Formula  Symmetry  Theory  Remark  Result
orthorhombic Nb<sub>5</sub>B<sub>6</sub>(010) on an orthorhombic ZrPtGe(001) substrate  -  ML-r2SCAN+rVV10  this method failed a lab check  work of separation 4.1 J/m²
C<sub>6</sub>H<sub>8</sub>FTeO<sub>2</sub>  P-1, no. 2  ML-r2SCAN+rVV10  -  electron effective mass 4 m_e